Surrogate-model predictions

Calculations on trigonal TiS2(0001) covered by monoclinic TaSe3(10-1) with ML-estimated r²SCAN+rVV10 (remark: this method failed a lab check: work of separation) yield an ideal work of separation of 0.3 J/m^2.

With ML-estimated r²SCAN+rVV10, we obtain for Fm-3m Ca(111) on Fm-3m SrF2(111) (remark: this method failed a lab check: work of separation) an ideal work of separation of 0.8 J/m^2.

Calculations on cubic Pt(110) covered by hexagonal Tm(0001) with ML-estimated r²SCAN+rVV10 yield an ideal work of separation of 5.7 J/m^2.

With ML-estimated r²SCAN+rVV10, we obtain for cubic ZnSe(110) covered by cubic Nb3Au(100) (remark: this method failed a lab check: work of separation) an ideal work of separation of 1.9 J/m^2.

Calculations on hexagonal MoN(11-20) covered by cubic Fe(100) with ML-estimated r²SCAN+rVV10 yield an ideal work of separation of 4.3 J/m^2.

Calculations on tetragonal SrO2(001) covered by cubic GeTe(110) with ML-estimated r²SCAN+rVV10 yield an ideal work of separation of 0.4 J/m^2.

With ML-estimated r²SCAN+rVV10, we obtain for orthorhombic AlGaN2(010) [wurtzite (10-10)] covered by orthorhombic AgCu2PS4(010) an ideal work of separation of 0.7 J/m^2.

Calculations on Fd-3m MgCu2(100) on P42/mnm MnF2(100) with ML-estimated r²SCAN+rVV10 (remark: this method failed a lab check: work of separation) yield an ideal work of separation of 1.5 J/m^2.

With ML-estimated r²SCAN+rVV10, we obtain for hexagonal Ni3N(11-21) covered by hexagonal Hf(10-11) an ideal work of separation of 5.8 J/m^2.

Calculations on orthorhombic YCuS2(100) covered by rhombohedral Ti5Al2C3(0001) with ML-estimated r²SCAN+rVV10 (remark: this method failed a lab check: work of separation) yield an ideal work of separation of 2.1 J/m^2.

With ML-estimated r²SCAN+rVV10, we obtain for tetragonal BaWO4(101) covered by tetragonal TaO2(110) (remark: this method failed a lab check: work of separation) an ideal work of separation of 1.1 J/m^2.

Calculations on cubic FeSi(100) covered by cubic ScAuSn(110) with ML-estimated r²SCAN+rVV10 yield an ideal work of separation of 2.8 J/m^2.

Calculations on cubic LaSn3(110) covered by hexagonal VP(10-10) with ML-estimated r²SCAN+rVV10 yield an ideal work of separation of 1.5 J/m^2.

Calculations on GaSe(0001) (P-6m2) covered by trigonal BaMg2As2(0001) with ML-estimated r²SCAN+rVV10 yield an ideal work of separation of 0.3 J/m^2.

Calculations on orthorhombic Sn2S3(001) covered by orthorhombic Ag5SbS4(110) with ML-estimated r²SCAN+rVV10 yield an ideal work of separation of 0.4 J/m^2.

With ML-estimated r²SCAN+rVV10, we obtain for P6222 TaGe2(0001) on Fm-3m Li2O(111) (remark: this method failed a lab check: work of separation) an ideal work of separation of 1 J/m^2.

Calculations on trigonal MgBr2(0001) covered by cubic Ag2O(100) with ML-estimated r²SCAN+rVV10 yield an ideal work of separation of 0.4 J/m^2.

Calculations on orthorhombic BaTiO3(100) covered by orthorhombic Cr3C2(001) with ML-estimated r²SCAN+rVV10 (remark: this method failed a lab check: work of separation) yield an ideal work of separation of 3.4 J/m^2.

With ML-estimated r²SCAN+rVV10, we obtain for cubic Cs(100) covered by tetragonal Mn2Au(001) an ideal work of separation of 0.9 J/m^2.

With ML-estimated r²SCAN+rVV10, we obtain for hexagonal SrP(10-10) covered by cubic Ir(100) (remark: this method failed a lab check: work of separation) an ideal work of separation of 3.3 J/m^2.

Calculations on cubic RuAl(110) covered by cubic PrMg2(100) with ML-estimated r²SCAN+rVV10 yield an ideal work of separation of 3.1 J/m^2.

With ML-estimated r²SCAN+rVV10, we obtain for hexagonal Nb2GaC(0001) covered by tetragonal MoSi2(101) an ideal work of separation of 4.7 J/m^2.

With ML-estimated r²SCAN+rVV10, we obtain for cubic Cr(110) covered by tetragonal Mo2N(100) an ideal work of separation of 4 J/m^2.

With ML-estimated r²SCAN+rVV10, we obtain for tetragonal YPO4(110) covered by cubic YZn(111) (remark: this method failed a lab check: work of separation) an ideal work of separation of 1 J/m^2.

With ML-estimated r²SCAN+rVV10, we obtain for cubic ZrB12(100) covered by cubic NdZn(100) an ideal work of separation of 3.9 J/m^2.

With ML-estimated r²SCAN+rVV10, we obtain for cubic LuIr2(100) covered by cubic LiGa(111) an ideal work of separation of 2.8 J/m^2.

With ML-estimated r²SCAN+rVV10, we obtain for P-6m2 MoP(10-11) on Im-3m Mo(110) an ideal work of separation of 4.7 J/m^2.

Calculations on tetragonal Mn2Au(103) covered by hexagonal Hf(10-10) with ML-estimated r²SCAN+rVV10 yield an ideal work of separation of 3.4 J/m^2.

Calculations on cubic La2O3(110) covered by orthorhombic Nb2B3(010) with ML-estimated r²SCAN+rVV10 (remark: this method failed a lab check: work of separation) yield an ideal work of separation of 1.5 J/m^2.

With ML-estimated r²SCAN+rVV10, we obtain for cubic Rh(111) covered by W(111) (Pm-3n) an ideal work of separation of 5.8 J/m^2.

Calculations on trigonal Sc2C(01-11) covered by TaN(10-10) (P-6m2) with ML-estimated r²SCAN+rVV10 yield an ideal work of separation of 2.6 J/m^2.

With ML-estimated r²SCAN+rVV10, we obtain for cubic Nb(110) covered by tetragonal V3S(101) an ideal work of separation of 4 J/m^2.